Estimated by a model fitted to DFT

{"compound": "film of monoclinic TaTe2(20-1) on rhombohedral B13C2(0001)", "method": "ML-r2SCAN+rVV10", "work of interfacial separation [J/m2]": 1.2}
{"compound": "P63/mmc Re(10-11) on Fm-3m RbF(100)", "method": "ML-r2SCAN+rVV10", "remark": "this method failed a lab check: work of separation", "work of interfacial separation [J/m2]": 0.5}
{"compound": "Immm Sr2PdO3(001) on Cmcm Ta3N5(001)", "method": "ML-r2SCAN+rVV10", "work of interfacial separation [J/m2]": 1.4}
{"compound": "film of orthorhombic Ag3PS4(100) on tetragonal HgCdTe2(001) [zincblende (100)]", "method": "ML-r2SCAN+rVV10", "work of interfacial separation [J/m2]": 0.5}
{"compound": "film of hexagonal Co(0001) on cubic RuAl(110)", "method": "ML-r2SCAN+rVV10", "work of interfacial separation [J/m2]": 4.1}
{"compound": "film of SiO2(100) (P41212) on orthorhombic SnS(100)", "method": "ML-r2SCAN+rVV10", "work of interfacial separation [J/m2]": 1.2}
{"compound": "film of cubic Al(100) on cubic RbBr(100)", "method": "ML-r2SCAN+rVV10", "remark": "this method failed a lab check: work of separation", "work of interfacial separation [J/m2]": 0.2}
{"compound": "film of tetragonal TiAl(110) on cubic PtSn2(111)", "method": "ML-r2SCAN+rVV10", "work of interfacial separation [J/m2]": 1.9}
{"compound": "film of cubic YPt2(110) on cubic ScPt(110)", "method": "ML-r2SCAN+rVV10", "work of interfacial separation [J/m2]": 3.1}
{"compound": "film of cubic ErAs(100) on hexagonal Re(10-10)", "method": "ML-r2SCAN+rVV10", "work of interfacial separation [J/m2]": 2.8}
{"compound": "film of hexagonal ZnO(10-10) on orthorhombic BiGaO3(100)", "method": "ML-r2SCAN+rVV10", "work of interfacial separation [J/m2]": 1.6}
{"compound": "Cmcm La3TaO7(110) on P-3m1 CaZn2P2(0001)", "method": "ML-r2SCAN+rVV10", "work of interfacial separation [J/m2]": 1.4}
{"compound": "film of W(110) (Im-3m) on orthorhombic Ca2Ge(100)", "method": "ML-r2SCAN+rVV10", "remark": "this method failed a lab check: work of separation", "work of interfacial separation [J/m2]": 1.3}
{"compound": "film of tetragonal V3B2(201) on cubic CoAl(100)", "method": "ML-r2SCAN+rVV10", "work of interfacial separation [J/m2]": 5.8}
{"compound": "film of hexagonal CoSn(0001) on orthorhombic GeS(100)", "method": "ML-r2SCAN+rVV10", "remark": "this method failed a lab check: work of separation", "work of interfacial separation [J/m2]": 1.7}
{"compound": "film of orthorhombic Ta5B6(111) on hexagonal BeO(10-10)", "method": "ML-r2SCAN+rVV10", "remark": "this method failed a lab check: work of separation", "work of interfacial separation [J/m2]": 1.5}
{"compound": "Pb(001)/OsB2(110) interface", "method": "ML-r2SCAN+rVV10", "remark": "this method has passed no lab check, and failed one on pairs that react", "work of separation (WoS) [J/m2]": 1.6}
{"compound": "P-4m2 AlGaAs2(100) [zincblende (110)] on Pmn21 Ag3PS4(100)", "method": "ML-r2SCAN+rVV10", "work of interfacial separation [J/m2]": 0.6}
{"compound": "Al3Sc(111)/Ta-terminated Ta2N(10−11) interface", "method": "ML-r2SCAN+rVV10", "remark": "this method has passed no lab check, and failed one on pairs that react", "work of separation (WoS) [J/m2]": 3.5}
{"compound": "film of tetragonal WSi2(110) on cubic MgPd(100)", "method": "ML-r2SCAN+rVV10", "work of interfacial separation [J/m2]": 3.3}
{"compound": "film of tetragonal V3S(101) on hexagonal Hf2S(0001)", "method": "ML-r2SCAN+rVV10", "work of interfacial separation [J/m2]": 3.8}
{"compound": "film of rhombohedral HgIn(10-14) on hexagonal Ru(10-10)", "method": "ML-r2SCAN+rVV10", "work of interfacial separation [J/m2]": 2.8}
{"compound": "film of tetragonal Ti5Se4(100) on tetragonal Nb3Si2(100)", "method": "ML-r2SCAN+rVV10", "work of interfacial separation [J/m2]": 1.7}
{"compound": "I222 Ag2BaSnSe4(010) on P4/mmm K2PdCl4(100)", "method": "ML-r2SCAN+rVV10", "work of interfacial separation [J/m2]": 0.2}
{"compound": "film of tetragonal Hf3Te2(001) on cubic FeCo(110)", "method": "ML-r2SCAN+rVV10", "work of interfacial separation [J/m2]": 1}
{"compound": "film of W(110) (Im-3m) on cubic Pd(111)", "method": "ML-r2SCAN+rVV10", "work of interfacial separation [J/m2]": 5.3}
{"compound": "Sr(001)/MgGa2O4(001) interface", "method": "ML-r2SCAN+rVV10", "remark": "this method failed a lab check: a work of adhesion's change between two substrates", "work of separation (WoS) [J/m2]": 1.2}
{"compound": "film of hexagonal Os(10-11) on hexagonal Tb(10-10)", "method": "ML-r2SCAN+rVV10", "work of interfacial separation [J/m2]": 4.5}
{"compound": "film of cubic ThNiSn(100) on tetragonal Bi2OS2(001)", "method": "ML-r2SCAN+rVV10", "work of interfacial separation [J/m2]": 1.7}
{"compound": "film of tetragonal GeO2(100) on orthorhombic RbO(001)", "method": "ML-r2SCAN+rVV10", "work of interfacial separation [J/m2]": 0.5}
{"compound": "film of hexagonal Hf2S(0001) on cubic LiH(100)", "method": "ML-r2SCAN+rVV10", "remark": "this method failed a lab check: work of separation", "work of interfacial separation [J/m2]": 1.3}
{"compound": "film of tetragonal Mo5Si3(101) on hexagonal NiAs(10-10)", "method": "ML-r2SCAN+rVV10", "work of interfacial separation [J/m2]": 3}